Estimates for ideal, clean interfaces

- Ti(0001)/AlPO4(0001) stack: ML-estimated r2SCAN+rVV10 (remark: this method failed a lab check: work of separation) work of separation 2.44 J/m²